Learned estimates of DFT results for materials that may not exist (not simulated directly):

Crystal; Symmetry; Theory; Lowest plasma frequency ω_p [eV]
Ga2MnTa6; P-62m, #189; ML-r2SCAN; 2.1
YRhIn5; P4/mmm; ML-r2SCAN; 4.1
Sc3OsCu2; C2/c; ML-r2SCAN; 3.0
In4GeBi; Pmmn, #59; ML-r2SCAN; 4.9
Pt4ScY2Si3; P-4m2, #115; ML-r2SCAN; 2.9
AlSi3Sn2; Fdd2, #43; ML-r2SCAN; 1.9
Zn4AgMg5; P4/mmm, #123; ML-r2SCAN; 7.3
CoPd4Mn; C2/m, #12; ML-r2SCAN; 4.2